Estimated by a model fitted to DFT

estimated HSE06 predicts that substitutional S on the N site as a nearest neighbour of the Be_i defect in wurtzite GaN has a binding energy of the +1 complex of -0.38 eV.
ML-estimated HSE06 predicts that a nearest-neighbor pair of substitutional C on the Si sublattice and an As_N substitution in sinoite (Si2N2O) has a binding energy (positive if they attract) (As_N(0) + C_Si(-2) → As_N–C_Si(-2)) of 1.92 eV.
ML-predicted HSE06 predicts that interstitial Cu diffusion in HfZrO4 (space group Pc) (ordered ferroelectric, charge +2) has a migration barrier of 1.72 eV.
estimated r2SCAN gives interstitially diffusing Hf in the +2 charge state in GaSb (space group F-43m) (zinc-blende) an activation energy for migration of 1.51 eV.
surrogate HSE06 predicts that the S_Si-Ni_i complex in diamond cubic Si (space group Fd-3m) has a complex binding energy with E_F at the conduction band's bottom of 0.43 eV.
surrogate HSE06 predicts that one H atom in an interstitial position and the H_i defect on neighbouring sites in B1 MgO has a binding energy (attraction positive) for H_i(-1) + H_i(-1) → H_i–H_i(-2) of -0.18 eV.
ML-predicted HSE06 predicts that a complex of a Mo atom occupying a Ga site and Zn replacing a Ga atom in β-Ga2O3 (remark: shallow levels aren't counted) has a ε(0/-1) above the valence band maximum of 3.6 eV.
ML-HSE06 gives the nearest-neighbour configuration of an empty O lattice site and Ca on the Be sublattice in wurtzite BeO (space group P63mc) a binding energy of the neutral pair of 1.98 eV.
surrogate HSE06 gives the Zn_In-V_O pair in bixbyite In2O3 a fixed-charge binding energy (q = +1) of 1.44 eV.
ML-estimated r2SCAN predicts that Mn_Si + V_Si complex carrying total charge -1 in SiC (space group P63mc) (4H) has an activation energy for migration of 4.08 eV.
ML-predicted HSE06 predicts that interstitial Li next to interstitial N in diamond-cubic Ge (space group Fd-3m) has a neutral binding energy of 1.25 eV.
surrogate HSE06 predicts that Mo on Ti's site next to P on O's site in rutile TiO2 (space group P42/mnm) (remark: shallow levels aren't counted) has a transition level below conduction band (+8/+7) of 2.84 eV.